Surrogate-model predictions

estimated HSE06 run on α-quartz SiO2, nearest-neighbour pair of a single Ca atom replacing Si and C occupying one O site (remark: shallow levels aren't counted) finished: ε(+1/0) − E_V = 3.9 eV
ML-predicted HSE06 run on monoclinic ZrO2, Ca_Zr-In_Zr pair (remark: shallow levels aren't counted) finished: ε(-1/-3) − E_V = 1.67 eV
ML-HSE06 run on 4H-SiC, nearest-neighbour pair of the Ti-on-Si substitution and a single Mo atom replacing Si (remark: shallow levels aren't counted) finished: ε(+1/0) above the valence band maximum = 1.54 eV
surrogate HSE06 run on wurtzite AlN, O on N's site next to Ta on Al's site (remark: shallow levels aren't counted) finished: +1/0 charge-state transition energy above the VBM = 4.38 eV